Values estimated by a neural network for real and hypothetical materials (not first-principles results)

When a bismuth antisite on the calcium site (BiCa) in cubic Ca$_{3}$BiP (space group Pm-3m) is calculated with ML-DD-RSH-CAM (remark: further charges may be stable), the transition level above valence band (+1/0) is 0.46 eV. When a native mercury interstitial (Hg$_{i}$) in tetragonal HgZnTe$_{2}$ (space group I-42d) is calculated with ML-r2SCAN+rVV10 with HSE06 band edges (remark: further charges may be stable), the transition level above valence band (+1/0) is 0.88 eV. When an indium-for-copper substitution (InCu) in tetragonal YCuOSe (space group P4/nmm) is calculated with ML-r2SCAN with HSE06 band edges (remark: further charges may be stable), the transition level above valence band (+1/0) is 1.22 eV. When a niobium-for-vanadium substitution (Nb$_{V}$) in orthorhombic ScVO$_{4}$ (space group Cmcm) is calculated with ML-DD-RSH-CAM (remark: further charges may be stable), the transition level above valence band (+1/0) is 2.05 eV. We ran ML-r2SCAN with HSE06 band edges on a chlorine-for-selenium substitution (ClSe) in cubic ZnRh$_{2}$Se$_{4}$ (space group Fd-3m) (remark: further charges may be stable) and found that its transition level above valence band (+1/0) is 1.17 eV. We ran ML-HSE06 hybrid DFT on Cl on S's site in Na2S (space group Fm-3m) (remark: further charges may be stable) and found that its transition level above valence band (+1/0) is 3.44 eV. We ran ML-HSE06 hybrid DFT on a native hafnium interstitial (Hf$_{i}$) in tetragonal HfNBr (space group P4/nmm) (remark: further charges may be stable) and found that its transition level above valence band (+1/0) is 2.90 eV. We ran ML-HSE06 hybrid DFT on copper at an interstitial site (Cu$_{i}$) in tetragonal YSF (space group P4/nmm) (remark: further charges may be stable) and found that its transition level above valence band (+1/0) is 2.28 eV.